compound  space group  system  functional  remark  result
a-SiO2/a-HfO2 (oxide layer: 75% Ra + 25% Ce)  -  -  ML-r2SCAN  a learned potential made the glass; this method failed a lab check; the HfO2 is largely crystalline  Vt shift -0.909 V
CuSb2RhS5  Pc, no. 7  -  ML-r2SCAN+rVV10  -  estimated band-gap energy 0.53 eV
FrRbOs2O8  C2/m, no. 12  -  ML-r2SCAN+rVV10  -  hole effective mass mh* 22.9 m₀
Ge2As2S7  Pna2_1, no. 33  As on the S site, under the most favorable growth conditions for the defect  ML-r2SCAN with HSE06 band edges  further charges may be stable  defect formation energy at mid-gap 1.34 eV
Y6Ru5Cu  Immm, no. 71  -  ML-r2SCAN  -  estimated band-gap energy 0.00 eV
a-Ge–Si–Te (32 at.% Ge, 35 at.% Si and 33 at.% Te)  -  -  ML-r2SCAN with HSE06's shift  a learned potential made the glass; this method failed a lab check  estimated band gap energy by the Tauc method 0.64 eV
caesium borohydride  P4_2/nmc, no. 137  Cs-site Ba  ML-HSE06  further charges may be stable  ε(+1/0) − Ev 6.14 eV
a-HfSiO4 covered by crystalline MoVN2, interfacial oxygen 2 nm⁻²  -  -  ML-r2SCAN  a learned potential made the glass; this method failed a lab check  eWF 4.90 eV